According to ML-r2SCAN+rVV10, Ge45As27Ga17S11 glass (remark: a learned potential made the glass) has a dens. of 4.9 g/cc.
According to ML-DFT (PBEsol), Na3 Sb1 (space group P1) has a formation energy from the elements of -0.4 eV/atom.
According to ML-r2SCAN+D3, S62Si23Sb9Te6 glass (remark: a learned potential made the glass) has a predicted band gap excluding tail states of 2.3 eV.
According to ML-r2SCAN meta-GGA, Li3 S4 Sb1 (space group I-42m) has a B0 of 32 GPa.
According to ML-r2SCAN+rVV10, Ba5 Ge1 Sb2 (space group Pnma) has a B0 of 27 GPa.
At the ML-r2SCAN+rVV10 level, bilayer Ni5P2Se4 (remark: this method failed a lab check) shows a W_sep of 0.41 J/m^2.
According to ML-r2SCAN meta-GGA, Ga2 In1 La3 O9 (space group P-3m1) has a conduction-band effective mass of 0.4 m_e.
At the ML-r2SCAN meta-GGA level, Be1 C3 Cr4 Ir2 Si1 (space group P4/mmm) shows a predicted band gap of 0.0 eV.